A fitted model's guesses for known or invented materials (not first-principles results)

Crystal & Space group & Theory & Estimated band gap [eV] \\
\hline
ScTiPd$_{2}$ & Fm$\bar{3}$m & ML-r2SCAN & 0.00 \\
Sr$_{3}$Hf$_{4}$Ta$_{2}$Pt$_{3}$Pb$_{3}$ & Pm & ML-r2SCAN & 0.00 \\
Bi7Cu16HfO32 & C2 & ML-r²SCAN+U & 0.14 \\
YAl3 & P21/m & ML-r2SCAN & 0.00 \\
Na2SnSiS4 & Pmn21 & ML-r²SCAN+rVV10 & 2.35 \\
Se$_{4}$I$_{7}$Ge$_{6}$ & Im$\bar{3}$m & ML-r2SCAN & 0.00 \\
simple cubic arsenic & - & ML-r²SCAN+rVV10 & 0.00 \\
TiMn$_{2}$VSi$_{2}$O$_{8}$ & P4$_{1}$22 & ML-r²SCAN+U & 1.28 \\